Calculated results with some random noise added

[approximate HSE06 hybrid DFT] baddeleyite (ZrO2), defect pair of Ca at the Zr position and Ge at the Zr position (remark: the host may rearrange around Ca_Zr–Ge_Zr(0); the host may rearrange around Ca_Zr(0)): binding energy (> 0 is attractive) for neutral pair from neutral constituents = 0.49 eV
[approximate HSE06 hybrid DFT] beta-Ga2O3, defect pair of Li at the Ga position and S at the O position (remark: Li_Ga–S_O(+6) may not be converged; S_O(+4) may not be converged; the host may rearrange around S_O(+4)): binding energy (> 0 is attractive) for Li_Ga⁺¹ + S_O⁺⁴ + h⁺ -> (Li_Ga–S_O)⁺⁶ = 6.24 eV